Surrogate-model predictions

ML-estimated r2SCAN+rVV10 run on P21/c MoO2(100) on P42/mbc SeO2(100) (remark: this method failed a lab check: work of separation) finished: separation work = 1.05 J/m²
ML-estimated r2SCAN+rVV10 run on HoRh(111)/NiO(100) (remark: this method failed a lab check: work of separation) finished: separation work = 1.86 J/m²
ML-estimated r2SCAN+rVV10 run on In(110)/PaIr₃(110) finished: separation work = 3.75 J/m²
ML-estimated r2SCAN+rVV10 run on Fd-3m PrMg2(111) on Pm-3m SrMg(111) finished: separation work = 1.61 J/m²
ML-estimated r2SCAN+rVV10 run on RbErO₂(10-14)/cubic CuI(110) finished: separation work = 0.45 J/m²
ML-estimated r2SCAN+rVV10 run on Cu₂ZnSiTe₄(001)/BaSnO₃(110) finished: separation work = 0.81 J/m²
ML-estimated r2SCAN+rVV10 run on LaZn(111)/W₂C(010) finished: separation work = 3.56 J/m²
ML-estimated r2SCAN+rVV10 run on ZrB₁₂(110)/Pd₅B₂(100) finished: separation work = 3.24 J/m²
ML-estimated r2SCAN+rVV10 run on HfTe₅(021)/HgCdTe₂(100) [zincblende (110)] (remark: this method failed a lab check: work of separation) finished: separation work = 0.21 J/m²
ML-estimated r2SCAN+rVV10 run on TiAlN₂(001) [rock salt (100)]/NbRu(101) finished: separation work = 3.87 J/m²
ML-estimated r2SCAN+rVV10 run on P63/mmc TiSe(10-10) on Pmn21 Te2SO7(110) (remark: this method failed a lab check: work of separation) finished: separation work = 0.66 J/m²
ML-estimated r2SCAN+rVV10 run on ScNbO₄(110)/HfO₂(010) (Pbca) finished: separation work = 1.86 J/m²
ML-estimated r2SCAN+rVV10 run on P6222 TaGe2(10-10) on P3221 SiO2(10-11) (remark: this method failed a lab check: work of separation) finished: separation work = 2.4 J/m²
ML-estimated r2SCAN+rVV10 run on Ta₄N₅(001)/MgPd(100) finished: separation work = 2.48 J/m²
ML-estimated r2SCAN+rVV10 run on Co₂MnSi(110)/VB(010) finished: separation work = 4.65 J/m²
ML-estimated r2SCAN+rVV10 run on tetragonal YSi₂(001)/V₆Si₅(010) finished: separation work = 3.2 J/m²
ML-estimated r2SCAN+rVV10 run on Fm-3m Rb2Te(111) on R-3 Ba2BiSbO6(10-11) finished: separation work = 0.79 J/m²
ML-estimated r2SCAN+rVV10 run on Zr₂Si(101)/BaH₂(001) (remark: this method failed a lab check: work of separation) finished: separation work = 1.44 J/m²
ML-estimated r2SCAN+rVV10 run on NaYS₂(0001)/InGaO₃(0001) finished: separation work = 0.8 J/m²
ML-estimated r2SCAN+rVV10 run on TmAu(110)/SrHg(110) finished: separation work = 1.58 J/m²
ML-estimated r2SCAN+rVV10 run on Pm-3m Ti3AlC(100) on Fm-3m Yb(100) finished: separation work = 1.92 J/m²
ML-estimated r2SCAN+rVV10 run on TaO₂(100)/AlF₃(0001) (remark: this method failed a lab check: work of separation) finished: separation work = 1.76 J/m²
ML-estimated r2SCAN+rVV10 run on Pt₂Si(112)/V(100) finished: separation work = 4.37 J/m²
ML-estimated r2SCAN+rVV10 run on MnPd(101)/SrPd₂(111) finished: separation work = 2.26 J/m²
ML-estimated r2SCAN+rVV10 run on Cmc21 WP2(010) on Pm-3m PrCd(100) finished: separation work = 3.07 J/m²
ML-estimated r2SCAN+rVV10 run on NdHg(110)/Ir₂Si(100) finished: separation work = 3.73 J/m²
ML-estimated r2SCAN+rVV10 run on TiIr₃(100)/Al(111) finished: separation work = 5.64 J/m²
ML-estimated r2SCAN+rVV10 run on ZnF₂(101)/PdF₄(100) finished: separation work = 1.21 J/m²
ML-estimated r2SCAN+rVV10 run on P-6m2 WN(0001) on R-3m Ba3V2O8(0001) (remark: this method failed a lab check: work of separation) finished: separation work = 0.79 J/m²
ML-estimated r2SCAN+rVV10 run on TiH₂(101)/CuAu₃(110) finished: separation work = 1.99 J/m²
ML-estimated r2SCAN+rVV10 run on P-3m1 CaZn2As2(0001) on R-3m Sr2NI(0001) finished: separation work = 0.25 J/m²
ML-estimated r2SCAN+rVV10 run on cubic GaN(110)/SrZnO₂(001) finished: separation work = 2 J/m²